Neural-network predictions for materials that may not exist (not first-principles results)

When Cs2AgNdBr6 (space group Fm-3m) is calculated with ML-r²SCAN+rVV10, the hole mass is 0.88 m₀.
We ran ML-r²SCAN on Ti3NbTc4 (space group I4/mmm, tetragonal) and found that its estimated E_gap is 0.00 eV.
When MoPtSi (space group Cmcm, orthorhombic) is calculated with ML-r²SCAN, the G is 97 GPa.
When ScP (space group Cmcm) is calculated with ML-r²SCAN, the K0 is 103 GPa.